Neural-network predictions for materials that may not exist (not simulated directly)

ML-r²SCAN with HSE06's shift run on amorphous Ti67Si18Zr15 oxide (remark: a learned potential made the glass; this method failed a lab check) finished: estimated Tauc gap energy ET = 4.18 eV
ML-r²SCAN with HSE06's shift run on amorphous Bi74Hf20Mg6 oxynitride with 36% N (remark: a learned potential made the glass; this method failed a lab check) finished: estimated Tauc gap energy ET = 2.44 eV
ML-r²SCAN with HSE06's shift run on Ga6Se94 glass (remark: a learned potential made the glass; this method failed a lab check) finished: estimated Tauc gap energy ET = 1.39 eV
ML-r²SCAN with HSE06's shift run on (Ta2O5)0.56(B2O3)0.275(TiO2)0.165 glass (remark: a learned potential made the glass; this method failed a lab check) finished: estimated Tauc gap energy ET = 4.61 eV
ML-r²SCAN with HSE06's shift run on amorphous P37B35Si28 oxynitride with 47% N (remark: a learned potential made the glass; this method failed a lab check) finished: estimated Tauc gap energy ET = 5.10 eV
ML-r²SCAN with HSE06's shift run on (HfO2)0.901(Ta2O5)0.071(Al2O3)0.027 glass (remark: a learned potential made the glass; this method failed a lab check) finished: estimated Tauc gap energy ET = 5.09 eV
ML-r²SCAN with HSE06's shift run on (B2O3)0.36(La2O3)0.36(In2O3)0.28 glass (remark: a learned potential made the glass; this method failed a lab check) finished: estimated Tauc gap energy ET = 4.45 eV
ML-r²SCAN with HSE06's shift run on amorphous Hf93Ca7 oxide (remark: a learned potential made the glass; this method failed a lab check) finished: estimated Tauc gap energy ET = 5.51 eV
ML-r²SCAN with HSE06's shift run on amorphous As2Te72Se26 (remark: a learned potential made the glass; this method failed a lab check) finished: estimated Tauc gap energy ET = 0.58 eV
ML-r²SCAN with HSE06's shift run on Ti15Te36Se49 glass (remark: a learned potential made the glass; this method failed a lab check) finished: estimated Tauc gap energy ET = 0.92 eV
ML-r²SCAN with HSE06's shift run on In47Sb34S19 glass (remark: a learned potential made the glass; this method failed a lab check) finished: estimated Tauc gap energy ET = 0.27 eV
ML-r²SCAN with HSE06's shift run on amorphous Si65Cu24Al11 oxide (remark: a learned potential made the glass; this method failed a lab check) finished: estimated Tauc gap energy ET = 4.66 eV
ML-r²SCAN with HSE06's shift run on (Bi2O3)0.724(PbO)0.276 glass (remark: a learned potential made the glass; this method failed a lab check) finished: estimated Tauc gap energy ET = 2.88 eV
ML-r²SCAN with HSE06's shift run on amorphous Si22Se42Te36 (remark: a learned potential made the glass; this method failed a lab check) finished: estimated Tauc gap energy ET = 1.17 eV
ML-r²SCAN with HSE06's shift run on amorphous Sn55Al32W13 oxide (remark: a learned potential made the glass; this method failed a lab check) finished: estimated Tauc gap energy ET = 3.52 eV
ML-r²SCAN with HSE06's shift run on amorphous P76Pb12Zr12 oxide (remark: a learned potential made the glass; this method failed a lab check) finished: estimated Tauc gap energy ET = 5.76 eV